Estimates, from a fitted model

# ML-estimated volume per atom [Å³]
Yb<sub>5</sub>Au<sub>3</sub>Cl | 25
Zn<sub>2</sub>Ga<sub>4</sub>NiH<sub>5</sub>Cl<sub>2</sub>O<sub>14</sub> | 11.3
TiH<sub>12</sub>N<sub>2</sub>O<sub>4</sub>Cl<sub>6</sub> | 12.6
Ni<sub>2</sub>C<sub>3</sub>N<sub>4</sub> | 12.1
RbPrO<sub>2</sub> | 18.9
Na<sub>2</sub>SrO<sub>2</sub> | 15.2
BaAlO(PO<sub>4</sub>) | 14.0
Sr<sub>2</sub>Hf<sub>1.1</sub>Ti<sub>0.9</sub>O<sub>6</sub> | 12.9
AlAg<sub>3</sub>SiO<sub>5</sub> | 12.8
NbCoC12O14 | 15.7
Rb1.44Mn0.43Ti7.57O16 | 12.4
Cu<sub>3</sub>CrP<sub>2</sub>Ba<sub>3</sub>O<sub>14</sub> | 14.2
Ni<sub>2</sub>GeP<sub>2</sub>H<sub>10</sub>O<sub>14</sub> | 8.7
Ge<sub>9</sub>H<sub>9</sub>NO<sub>2</sub>S | 15.5
Y<sub>3</sub>Mn<sub>7</sub>Sn<sub>3</sub> | 19.5
Ti<sub>2</sub>As<sub>3</sub>H<sub>3</sub>O<sub>2</sub> | 14.6
CdSiAgCuSe<sub>4</sub> | 24
Al<sub>6</sub>BaGe<sub>3</sub>H<sub>2</sub>O<sub>26</sub>Y<sub>6</sub> | 11.7
Li<sub>3</sub>V<sub>0.06</sub>Ru<sub>0.94</sub>O<sub>4</sub> | 9.0
Na<sub>3</sub>ErSi<sub>3</sub>H<sub>2</sub>O<sub>10</sub> | 12.2
KAlAgF<sub>6</sub> | 14.0
TiY<sub>4</sub>Ge<sub>2</sub>O<sub>9</sub>F<sub>6</sub> (Cmcm, #63) | 12.8
Y<sub>2</sub>Ir<sub>4</sub>Au<sub>5</sub>F<sub>33</sub> | 15.2
IrC<sub>5</sub>H<sub>11</sub>NO | 9.1